Estimates, from a fitted model

Columns: ML-estimated characteristic Debye temperature [kelvin]; ML-estimated ΔH_f [eV atom⁻¹]; ML-estimated bulk modulus [GPa]; ML-estimated thermal conductivity κ [W/(m K)]
ZnEr2O4 is 389 -3.31 140 4.9
Ge2H6S is 213 0.01 8 4.4
LuAlPt is 225 -1.16 130 19
NiSbO is 335 -0.84 130 29
Fe0.2Co0.8Al2 is 578 -0.39 130 17
In0.76Fe0.24P is 290 -0.28 68 7.4
Gd6Fe0.9Ni0.1Bi2 (#189) is 176 -0.57 50 2.2
KRuO3 (#62) is 360 -1.39 73 4.5